Properties predicted by machine learning for known or invented materials (not calculations):

monoclinic NbCaF7 (P21/m), (010) facet by ML-r²SCAN => surface energy σ 0.29 J/m²